Na3InF6 (P21/c), (001) surface, from the bulk band edges / ML-DFT (r2SCAN) / ionization potential (IP): 8.1 eV
Bi4Sb2O9 (Pnma), (101) surface, from the bulk band edges / ML-hybrid DFT (HSE06) / ionization potential (IP): 5.4 eV